{"formula": "BiBa3Pt8", "sg": "R3m", "case": "neutral Ba vacancy, at the Ba-rich extreme", "xc": "ML-r2SCAN", "defect formation enthalpy ΔHf [eV]": 2.42}
{"formula": "Bi2Fe2O5", "sg": "P-1", "case": "neutral Bi vacancy, at the Bi-rich extreme", "xc": "ML-r²SCAN+U", "defect formation enthalpy ΔHf [eV]": 1.33}
{"formula": "Si3Au4Al", "sg": "I4/mmm", "case": "neutral Si vacancy, at the Si-rich extreme", "xc": "ML-r2SCAN", "defect formation enthalpy ΔHf [eV]": -0.30}
{"formula": "Sr3Mn4Cd4", "sg": "Immm", "case": "neutral Sr vacancy, at the Sr-rich extreme", "xc": "ML-r2SCAN", "defect formation enthalpy ΔHf [eV]": 2.20}
{"formula": "quaternary Heusler VFeCoSi", "case": "neutral Co vacancy, at the Co-rich extreme", "xc": "ML-r2SCAN", "defect formation enthalpy ΔHf [eV]": 1.07}
{"formula": "Pb5SnTi4O15", "sg": "Cmm2", "case": "neutral O vacancy, at the O-rich extreme", "xc": "ML-r2SCAN", "defect formation enthalpy ΔHf [eV]": 4.32}
{"formula": "Ti2Al3", "sg": "P4/m", "case": "neutral Al vacancy, at the Al-rich extreme", "xc": "ML-r2SCAN", "defect formation enthalpy ΔHf [eV]": 2.37}
{"formula": "SiSe3", "sg": "Imma", "case": "neutral Se vacancy, at the Se-rich extreme", "xc": "ML-r2SCAN", "defect formation enthalpy ΔHf [eV]": 1.07}
{"formula": "Na2FeSe2", "sg": "Ibam", "case": "neutral Na vacancy, at the Na-rich extreme", "xc": "ML-r²SCAN+rVV10", "defect formation enthalpy ΔHf [eV]": 1.86}
{"formula": "AuSn2S", "sg": "R-3m", "case": "neutral S vacancy, at the S-rich extreme", "xc": "ML-r²SCAN+rVV10", "defect formation enthalpy ΔHf [eV]": 1.71}
{"formula": "sodium yttrium oxide (NaYO2)", "sg": "Cm", "case": "neutral O vacancy, at the O-rich extreme", "xc": "ML-r2SCAN", "defect formation enthalpy ΔHf [eV]": 6.96}
{"formula": "FeGa2", "sg": "I4_1/amd", "case": "neutral Fe vacancy, at the Fe-rich extreme", "xc": "ML-r2SCAN", "defect formation enthalpy ΔHf [eV]": 0.64}
{"formula": "Ca2Cd2As2S", "sg": "R-3m", "case": "neutral S vacancy, S-rich", "xc": "ML-r²SCAN+rVV10", "defect formation enthalpy ΔHf [eV]": 5.43}
{"formula": "Sr6Cd2As2Se5", "sg": "R-3m", "case": "neutral Se vacancy, Se-rich", "xc": "ML-r²SCAN+rVV10", "defect formation enthalpy ΔHf [eV]": 5.15}
{"formula": "Cs14K7MgIn7F44", "sg": "P-1", "case": "neutral In vacancy, In-rich", "xc": "ML-r2SCAN", "defect formation enthalpy ΔHf [eV]": 10.72}
{"formula": "SrZr2CN2", "sg": "R-3m", "case": "neutral N vacancy, at the N-rich extreme", "xc": "ML-r2SCAN", "defect formation enthalpy ΔHf [eV]": 2.86}
{"formula": "Th2Fe3B6", "sg": "Cmmm", "case": "neutral Fe vacancy, at the Fe-rich extreme", "xc": "ML-r2SCAN", "defect formation enthalpy ΔHf [eV]": 1.55}
{"formula": "Ca5Pd", "sg": "Pnma", "case": "neutral Ca vacancy, Ca-rich", "xc": "ML-r2SCAN", "defect formation enthalpy ΔHf [eV]": 1.08}
{"formula": "ThBiO4", "sg": "C2/c", "case": "neutral Bi vacancy, at the Bi-rich extreme", "xc": "ML-r2SCAN", "defect formation enthalpy ΔHf [eV]": 5.56}
{"formula": "Na5TaO5", "sg": "C2/m", "case": "neutral O vacancy, O-rich", "xc": "ML-r2SCAN", "defect formation enthalpy ΔHf [eV]": 5.81}
{"formula": "Ca5Si2N6", "sg": "C2/m", "case": "neutral N vacancy, at the N-rich extreme", "xc": "ML-r2SCAN", "defect formation enthalpy ΔHf [eV]": 3.99}
{"formula": "Ca3Ga2N4", "sg": "P2_12_12_1", "case": "neutral N vacancy, at the N-rich extreme", "xc": "ML-r2SCAN", "defect formation enthalpy ΔHf [eV]": 2.81}
{"formula": "Cu3GeO2(PO4)2", "sg": "P2_1/m", "case": "neutral O vacancy, at the O-rich extreme", "xc": "ML-r2SCAN", "defect formation enthalpy ΔHf [eV]": 3.19}
{"formula": "AsCrO3", "sg": "R-3", "case": "neutral O vacancy, at the O-rich extreme", "xc": "ML-r2SCAN", "defect formation enthalpy ΔHf [eV]": 4.25}
{"formula": "strontium bismuth niobium oxide (SrBi2Nb2O9)", "sg": "Cmc2_1", "case": "neutral O vacancy, at the O-rich extreme", "xc": "ML-r2SCAN", "defect formation enthalpy ΔHf [eV]": 3.75}
{"formula": "Te2Hf7O12", "sg": "I4/mmm", "case": "neutral O vacancy, O-rich", "xc": "ML-r2SCAN", "defect formation enthalpy ΔHf [eV]": 6.21}
{"formula": "CaMnSi", "sg": "P4/nmm", "case": "neutral Si vacancy, Si-rich", "xc": "ML-r²SCAN+rVV10", "defect formation enthalpy ΔHf [eV]": 2.95}
{"formula": "Ag2CaSiSe3O", "sg": "Cm", "case": "neutral Ag vacancy, at the Ag-rich extreme", "xc": "ML-r2SCAN", "defect formation enthalpy ΔHf [eV]": 0.09}
{"formula": "Ti2BiN", "sg": "P63/mmc", "case": "neutral N vacancy, N-rich", "xc": "ML-r2SCAN", "defect formation enthalpy ΔHf [eV]": 3.60}
{"formula": "AgMgCl3", "sg": "R-3", "case": "neutral Mg vacancy, at the Mg-rich extreme", "xc": "ML-r2SCAN", "defect formation enthalpy ΔHf [eV]": 7.25}
{"formula": "HfTa5C6", "sg": "C2/m", "case": "neutral C vacancy, at the C-rich extreme", "xc": "ML-r2SCAN", "defect formation enthalpy ΔHf [eV]": 0.58}
{"formula": "Sr2Pt2Sn", "sg": "C2/c", "case": "neutral Sr vacancy, at the Sr-rich extreme", "xc": "ML-r2SCAN", "defect formation enthalpy ΔHf [eV]": 2.40}